Note: every value here is a machine-learned estimate of the named method's result; none was calculated or measured. Some random noise has been added.

Estimated segregation energy (minimum dopant energy over interface sites minus its energy within the semiconductor) for B occupying one Ge site at the interface between In and Ge(111) (remark: an idealized interface) (ML-r2SCAN): about -0.23 eV.
ML-r2SCAN | C at a site normally held by Si at the junction of YSb (rock salt) and Si(111) (remark: an idealized interface) | energy of segregation (dopant at the optimal interface site minus dopant in the semiconductor) | -1.0 eV
We report the ML-r2SCAN best-site segregation energy for S on a host lattice site at the buried interface of Zr5Ge3-covered Si(001) (remark: an idealized interface) as -3.4 eV.
The segregation energy (energy change on moving the dopant from inside the semiconductor to its most stable interface site) for interstitial Sc at the buried interface of Re (hcp)-covered Si(110) (remark: an idealized interface), according to ML-r2SCAN, is -2.21 eV.
The ML-r2SCAN value of the interface segregation energy for Li at an interstitial site at the buried interface of Cr3Ge-covered SiGe(001) (remark: an idealized interface) is -0.7 eV.
For the Ag_i defect at an interface site in the Yb3Ge5/SiGe(001) stack (remark: an idealized interface), ML-r2SCAN gives the segregation energy (dopant energy at the best interface site minus that inside the semiconductor) as -2.33 eV.
The dopant segregation energy (best interface site relative to the semiconductor interior, negative if the interface is preferred) for an interface between amorphous CaO and Si(001) containing an interstitial Li atom (remark: an idealized interface; a learned potential made the glass), according to ML-r2SCAN, is about -0.9 eV.
